Estimates for ideal, clean interfaces

Task: estimate the ML-r2SCAN+rVV10 result for P63/mmc Co(10-11) on Cmc21 Mg2PN3(100) (remark: this method failed a lab check: work of separation).
Answer: work of separation 1.23 J m⁻²

Q: What does ML-r2SCAN+rVV10 give for Pm-3m MgAu(110) on I41/amd Sn(110)?
A: The work of separation is 1.39 J m⁻².

Q: What does ML-r2SCAN+rVV10 give for fcc Al(111) with a hexagonal Ti5Si3(10-10) overlayer?
A: The work of separation is 3.63 J m⁻².

Q: What does ML-r2SCAN+rVV10 give for orthorhombic MgB4(100) with a cubic GeTe(111) overlayer?
A: The work of separation is 0.89 J m⁻².

Q: What does ML-r2SCAN+rVV10 give for cubic Cs2PbCl6(110) with a TiO2(101) (I41/amd) overlayer?
A: The work of separation is 0.32 J m⁻².

Task: estimate the ML-r2SCAN+rVV10 result for cubic Ba3SnO(110) with a L10 NbIr(110) overlayer.
Answer: work of separation 1.63 J m⁻²

Q: What does ML-r2SCAN+rVV10 give for tetragonal GeO2(100) with a tetragonal CaO2(001) overlayer?
A: The work of separation is 0.44 J m⁻².

Task: estimate the ML-r2SCAN+rVV10 result for Fm-3m ScS(100) on Pnma BaI2(100) (remark: this method failed a lab check: work of separation).
Answer: work of separation 0.39 J m⁻²